Surrogate-model predictions for possibly hypothetical materials (not simulated directly).

## β-In0.25Ga1.75O3/β-Al1.5In0.5O3 on β-Al0.5Ga1.5O3(−201)
an ML model of a dielectric-dependent hybrid + SOC results
remark: this method failed a lab check
conduction band offset (β-Al1.5In0.5O3 relative to β-In0.25Ga1.75O3): 1.02 eV

## KxNa1−xTaO3 (x = 0.5)/SrxPb1−xSnO3 (x = 0.5) heterojunction, pseudomorphic on CaZrO3(001)
an ML model of a dielectric-dependent hybrid + SOC results
remark: this method failed a lab check
conduction band offset (Sr0.5Pb0.5SnO3 relative to K0.5Na0.5TaO3): 0.03 eV

## LaAlxSc1−xO3 (x = 0.25)/NaTaO3 heterojunction, pseudomorphic on SrTiO3(001)
an ML model of a dielectric-dependent hybrid + SOC results
remark: this method failed a lab check
conduction band offset (NaTaO3 relative to LaAl0.25Sc0.75O3): -2.27 eV

## β-(AlxGa1−x)2O3 (x = 0.125)/β-Al0.75In0.5Ga0.75O3 heterojunction, pseudomorphic on β-Al0.75Ga1.25O3(−201)
an ML model of a dielectric-dependent hybrid + SOC results
remark: this method failed a lab check
conduction band offset (β-Al0.75In0.5Ga0.75O3 relative to β-Al0.25Ga1.75O3): -0.06 eV

## BaxSr1−xHfO3 (x = 0.5)/Ba0.5Sr0.5Zr0.75Sn0.25O3 heterojunction, pseudomorphic on SrSnO3(001)
an ML model of a dielectric-dependent hybrid + SOC results
remark: this method failed a lab check
conduction band offset (Ba0.5Sr0.5Zr0.75Sn0.25O3 relative to Ba0.5Sr0.5HfO3): 0.00 eV

## AgNbO3/Sr0.5Pb0.5Zr0.25Sn0.75O3 heterojunction, pseudomorphic on AgNbO3(001)
an ML model of a dielectric-dependent hybrid + SOC results
remark: this method failed a lab check
conduction band offset (Sr0.5Pb0.5Zr0.25Sn0.75O3 relative to AgNbO3): 1.97 eV

## SrSnO3/KxAg1−xNbO3 (x = 0.5) heterojunction, pseudomorphic on SrTiO3(001)
an ML model of a dielectric-dependent hybrid + SOC results
remark: this method failed a lab check
conduction band offset (K0.5Ag0.5NbO3 relative to SrSnO3): -1.02 eV

## BiAl0.75Sc0.25O3/LaAl0.75Lu0.25O3 on LaAlO3(001)
an ML model of a dielectric-dependent hybrid + SOC results
remark: this method failed a lab check
conduction band offset (LaAl0.75Lu0.25O3 relative to BiAl0.75Sc0.25O3): 1.99 eV